Surrogate-model predictions

formula	functional	remark	result
A15 Nb₃Te(110)/cubic LaRh₂(100) junction	ML-r²SCAN+rVV10	-	work per unit area to separate the interface into two free surfaces 4.3 J m⁻²
PbFCl-type BaHCl(001)/cubic Rb₂SnCl₆(100) junction	ML-r²SCAN+rVV10	-	work per unit area to separate the interface into two free surfaces 0.1 J m⁻²
fcc Rh(110)/cubic Cs₂TeCl₆(110) junction	ML-r²SCAN+rVV10	this method failed a lab check: work of separation	work per unit area to separate the interface into two free surfaces 0.6 J m⁻²
film of Ir(001) on MoN-terminated MoN(112̄0) (δ-MoN structure)	ML-r²SCAN+rVV10	this method has passed no lab check, and failed one on pairs that react	reversible work per unit area to separate the interface into two free surfaces 4.4 J m⁻²
P6/mmm TiB2(10-12) on Pm-3m TbHg(110)	ML-r²SCAN+rVV10	-	work per unit area to separate the interface into two free surfaces 3.1 J m⁻²
cubic LaRh₂(110)/tetragonal BaTe₃(001) junction	ML-r²SCAN+rVV10	this method failed a lab check: work of separation	work per unit area to separate the interface into two free surfaces 2 J m⁻²
film of Ta(110) on LiF(110) (rock salt structure)	ML-r²SCAN+rVV10	this method failed a lab check: a work of adhesion's change between two substrates	reversible work per unit area to separate the interface into two free surfaces 0.8 J m⁻²
oP₁₀-CrB₄(100)/orthorhombic TaVO₅(100) junction	ML-r²SCAN+rVV10	this method failed a lab check: work of separation	work per unit area to separate the interface into two free surfaces 2.1 J m⁻²
orthorhombic BaPd(010)/bcc V(100) junction	ML-r²SCAN+rVV10	-	work per unit area to separate the interface into two free surfaces 1.6 J m⁻²
bcc Cr(111)/cubic Mg₂Sn(111) junction	ML-r²SCAN+rVV10	this method failed a lab check: work of separation	work per unit area to separate the interface into two free surfaces 1.9 J m⁻²
orthorhombic YGe₃(010)/hexagonal LaGa₂(101̄2) junction	ML-r²SCAN+rVV10	-	work per unit area to separate the interface into two free surfaces 2.3 J m⁻²
Im-3m Ta(110) on Fm-3m TaC(100)	ML-r²SCAN+rVV10	-	work per unit area to separate the interface into two free surfaces 4.2 J m⁻²
cubic ScPt₃(111)/hexagonal MoN(112̄0) junction	ML-r²SCAN+rVV10	-	work per unit area to separate the interface into two free surfaces 3.8 J m⁻²
hexagonal CdSe(112̄0)/trigonal GeO₂(101̄1) junction	ML-r²SCAN+rVV10	-	work per unit area to separate the interface into two free surfaces 0.7 J m⁻²
cubic Mo₃Si(100)/tetragonal HfO₂(001) junction	ML-r²SCAN+rVV10	this method failed a lab check: work of separation	work per unit area to separate the interface into two free surfaces 1.8 J m⁻²
fcc Pt(111)/cubic YZn(111) junction	ML-r²SCAN+rVV10	-	work per unit area to separate the interface into two free surfaces 4.3 J m⁻²